ML estimates for materials that may not exist:

Compound & Symmetry & Theory & Static dielectric constant κ \\
\hline
AlBa2Se5Sm & Cmc21 & ML-r2SCAN+rVV10 & 12 \\
Sr3Zr7Si3O23 & P21 & ML-r²SCAN & 18 \\
RbInMo2O8 (rubidium indium molybdate) & Pnma & ML-r2SCAN and HSE06 & 7 \\
MnO5SiSr & C2/c & ML-r²SCAN & 17 \\
CdGa2Se2Te2 & C2 & ML-r2SCAN and r2SCAN+rVV10 & 11 \\
Cl3F3TcTl2 & P-3m1 & ML-r2SCAN and HSE06 & 13 \\
O12Sc6W & Pc & ML-HSE06 & 26 \\
In4S4Sn & Pa-3 & ML-HSEsol & 11 \\
Cd4ZnSe5 & I-4 & ML-r²SCAN & 10 \\
Cu2W3S13 & R-3c & ML-r2SCAN and r2SCAN+rVV10 & 7 \\
Ga6O12Sr4Te & I-43m & ML-HSE06 & 10 \\
GeNNa & P63mc & ML-r2SCAN+rVV10 & 10 \\
H5NO7Se2V & C2/c & ML-r2SCAN+U and PBEsol+U & 8 \\
GeMnOTe & P21/m & ML-r²SCAN & 25 \\
FeO5ScSn & P-1 & ML-r2SCAN+U and HSE06 & 15 \\
GaO3Y & Pnma & ML-r²SCAN & 19 \\